Furthermore, RbScS2O8 exhibits an ML-estimated average volume per atom of 13.79 Å³.
# room-temperature ML-estimated fundamental band gap for In0.1Sb1.9Te2S (R-3m)
value = '0.15 eV'